# Properties predicted by machine learning for materials that may not exist

When AlNaRb2As2 in Ibam, #72 is calculated with ML-r2SCAN and r2SCAN+rVV10, the high-frequency relative permittivity is 5.85.
We ran ML-HSE06 on amorphous Al58Si42 oxynitride with 35% N (remark: a learned potential made the glass) and found that its estimated E_g including tail states is 4.29 eV.
When a Zn3Pd2Nb(001) slab in P4/mmm, #123 is calculated with ML-r²SCAN, the work function is 3.98 eV.
We ran ML-r²SCAN on a neutral vacancy on the indium sublattice (V_In) in In5K6N in R-3c, #167 (In-rich) and found that its E_form is 1.27 eV.
We ran ML-r2SCAN on a learned potential's paths on Sr_i migration in La2SrB10O19 in C2, #5 (ion charge: 2, path: the easiest) and found that its migration energy is 2.28 eV.
We ran ML-r2SCAN+rVV10 with HSE06 band edges on the MgAg(110)/KNdS2(10-14) interface (remark: this method failed a lab check; 4f levels left out) and found that its electron barrier height is 0.55 eV.
When a Mg3TeSe2(111) slab in Cmcm, #63 (from the bulk band edges) is calculated with ML-HSE06, the IP is 5.55 eV.
When Cd on amorphous HfSiO4 with 7 O/nm² between them is calculated with ML-r²SCAN (remark: a learned potential made the glass), the unrelaxed interfacial separation energy per unit area is 2.21 J m-2.
We ran ML-r2SCAN+rVV10 with HSE06 band edges on the VB2(10-12)/SnO2(110) interface (remark: this method failed a lab check) and found that its electron barrier height is -0.32 eV.
We ran an ML model of a dielectric-dependent hybrid+SOC on the SrZrO3–K0.5Ag0.5Ta0.75Nb0.25O3 heterointerface (substrate: KNbO3(001)) (remark: this method failed a lab check) and found that its barrier height for holes going from SrZrO3 to K0.5Ag0.5Ta0.75Nb0.25O3 is -0.64 eV.
When LiP3O8 in C2/c, #15 (at 300 K) is calculated with ML-r²SCAN, the isotopically pure lattice thermal conductivity is 3.3 W/m-K.
We ran ML-r²SCAN on the (101) surface of Sc6AlSn in P4/mmm and found that its work function is 3.30 eV.
When amorphous Si71Ta16Mg13 oxynitride with 27% N is calculated with ML-r²SCAN (remark: a learned potential made the glass), the energy of formation is -2.33 eV atom⁻¹.
When interstitial O in C7H6BrN3O in P-1 is calculated with an ML model of the study of a defect (r2SCAN, against HSE06's band edges) (remark: further charges may be stable), the defect formation energy for a midgap Fermi level, minimized over the allowed atomic chemical potentials is 1.67 eV.
We ran ML-r2SCAN+rVV10 with HSE06 band edges on P63/mmc Cr2AlC(0001) on P3121 GeO2(10-10) (remark: this method failed a lab check) and found that its electron barrier height is 0.86 eV.
We ran ML-r²SCAN on CsPd2Sb2 in C2/m and found that its plasma energy ħω_p (r2SCAN) is 3.71 eV.
When SiO2–ZnO glass (64 mol% SiO2, 36 mol% ZnO) is calculated with ML-r2SCAN+rVV10 (remark: a learned potential made the glass), the modulus of elasticity in tension is 64 GPa.
When a vacancy on the fluorine sublattice (V_F) in Au2MgF8 in P2_1/c, #14 is calculated with ML-HSE06 (remark: further charges may be stable), the (0/-1) acceptor level above the valence band is 4.12 eV.
We ran ML-r2SCAN+rVV10 on MgCaGe6Se8 in P1, #1 and found that its B_0 is 34.5 GPa.
We ran ML-GGA-PBEsol on Y4BeGe4O15 in P-3c1, #165 and found that its low-frequency dielectric constant is 14.9.
When Fe43Y9B48 glass (at.%) is calculated with ML-r²SCAN (remark: a learned potential made the glass), the formation energy E_f is -0.08 eV atom⁻¹.
When Zr_i migration in zirconium trisulfide (ZrS3) in Cmcm, #63 (path: the easiest) is calculated with ML-r2SCAN+rVV10 on a learned potential's paths, the migration energy is 1.28 eV.
When a PbTaO6As(021) slab in P2_1/c, #14 is calculated with ML-r²SCAN, the IP is 6.86 eV.
When an Ir2LaB2(110) slab in Fddd, #70 is calculated with ML-r²SCAN, the work function is 4.04 eV.
When ZnO–Al2O3–WO3–In2O3 glass (79.6 mol% ZnO, 7.2 mol% Al2O3, 9.9 mol% WO3, 3.3 mol% In2O3) is calculated with ML-r2SCAN+rVV10 (remark: a learned potential made the glass), the modulus of elasticity in tension is 91 GPa.
When Ba4PdSe3 in Pm-3m is calculated with ML-r2SCAN+rVV10, the formation enthalpy is -1.91 eV atom⁻¹.
When Mn2SrGe2N in P4/mmm, #123 is calculated with ML-r²SCAN, the plasma frequency is 2.69 eV.
We ran ML-r²SCAN on Sn2Mg8Si in C2/m, #12 and found that its estimated energy gap is 0.00 eV.
When Ba8Zn4Ni2Te5Ru5 in R3m, #160 is calculated with ML-r2SCAN+rVV10, the plasma frequency is 1.54 eV.
When β-Al0.75In0.5Ga0.75O3/β-Al1.25In0.25Ga0.5O3 on β-In0.25Ga1.75O3(010) is calculated with an ML model of a dielectric-dependent hybrid+SOC (remark: this method failed a lab check), the barrier height for holes going from β-Al0.75In0.5Ga0.75O3 to β-Al1.25In0.25Ga0.5O3 is 0.15 eV.
When amorphous In57Si21Zn13Sn9 oxide is calculated with ML-r2SCAN+rVV10 (remark: a learned potential made the glass), the material density is 5.79 g cm⁻³.
We ran ML-r²SCAN on the Y–C antisite pair in SnY4GeC in Cmcm, #63 (charge: 0) and found that its antisite pair formation energy (nearby sites) is 6.70 eV.